Estimated by a model fitted to DFT

Compound & Method & Remark & Result \\
\hline
ζ-Fe2N-type Mo$_{2}$C(101) covered by Sr(111) & ML-predicted r2SCAN+rVV10 & this method has passed no lab check, and failed one on pairs that react & ideal work of separation (W$_{sep}$) 2.16 J/m^2 \\
R-3m RbYS2(0001) on P63mc InN(0001)A & ML-predicted r2SCAN+rVV10 & - & separation work 0.28 J/m^2 \\
Fm-3m AcH2(111) on F-43m GaN(111)A & ML-predicted r2SCAN+rVV10 & this method failed a lab check: work of separation & separation work 2.23 J/m^2 \\
Pd$_{5}$B$_{2}$(201) on FeNi$_{3}$(111) & ML-predicted r2SCAN+rVV10 & - & separation work 3.63 J/m^2 \\
Co$_{2}$AlSi$_{2}$(11$\bar{2}$0) on PbTe(100) & ML-predicted r2SCAN+rVV10 & this method failed a lab check: work of separation & separation work 1.11 J/m^2 \\
Si$_{3}$N$_{4}$(0001) (α-silicon nitride type) covered by TiAl(101) & ML-predicted r2SCAN+rVV10 & this method failed its lab check & ideal work of separation (W$_{sep}$) 2.88 J/m^2 \\
B-ended aluminium diboride-type ScB$_{2}$(0001) covered by La(001) & ML-predicted r2SCAN+rVV10 & this method has passed no lab check, and failed one on pairs that react & ideal work of separation (W$_{sep}$) 4.42 J/m^2 \\
Fe(110) on Y2Si2O7(111) (thortveitite structure) & ML-predicted r2SCAN+rVV10 & this method failed a lab check: a work of adhesion's change between two substrates & ideal work of separation (W$_{sep}$) 1.1 J/m^2 \\